Machine-learning estimates, not calculations

surrogate HSE run on HfO2 (Pca21), C on Hf's site next to Si on Hf's site finished: E_bind (energy cost of separating the pair) for (C_Hf–Si_Hf)^+4 formed from C_Hf^+3 + Si_Hf^+1 = 0.95 eV
estimated HSE run on 3C-SiC (F-43m), N-on-C substitution adjacent to interstitial Fe finished: E_bind (energy cost of separating the pair) for (N_C–Fe_i)^+2 formed from N_C^+1 + Fe_i^+1 = -0.47 eV
ML-predicted HSE run on Al2O3 (C2/m), interstitial Fe diffusion, θ-phase, +2 charge state finished: migration barrier = 0.55 eV
surrogate HSE run on GaN, Be-on-Ga substitution adjacent to an Y-on-Ga substitution finished: E_bind (energy cost of separating the pair) for Fermi energy at the conduction band edge = 0.2 eV